Estimated by a model fitted to DFT

Compound	Theory	Remark	Work of separation [J/m²]
tetragonal Sr₂Nb₅O₉ (001)/orthorhombic CaH₂ (001) interface	ML-predicted r²SCAN+rVV10	this method failed a lab check: work of separation	1.2
cubic RuS₂ (100)/PbFCl-type NdOCl (001) interface	ML-predicted r²SCAN+rVV10	-	0.9
trigonal Ag₂F (101̄0)/rhombohedral AgInO₂ (011̄2) interface	ML-predicted r²SCAN+rVV10	this method failed a lab check: work of separation	1.1
fcc Au (111)/rhombohedral CuGaO₂ (011̄2) interface	ML-predicted r²SCAN+rVV10	this method failed a lab check: work of separation	1
orthorhombic Nb₃B₄ (001)/cubic Ca₃BiN (100) interface	ML-predicted r²SCAN+rVV10	this method failed a lab check: work of separation	1.6
Fm-3m Ir(100) on P63/mmc NiAs(10-10)	ML-predicted r²SCAN+rVV10	-	3.4
orthorhombic Au₂O₃ (010)/monoclinic TaON (111) interface	ML-predicted r²SCAN+rVV10	-	1.9
F-43m HfPdSn(100) on R-3m NaRhO2(10-14)	ML-predicted r²SCAN+rVV10	-	1.9